Approximate values from a learned model (not calculations):

BaLu2O4 (Fd-3m), Ba and Lu on each other's sites, charge: 0
functional: ML-DFT (r2SCAN)
energy to exchange two nearby atoms: 1.77 eV